crystal; space group; theory; below-gap reflectance
Sr2LaFe3O8; P4/mmm; ML-r2SCAN+U and HSE06; 0.139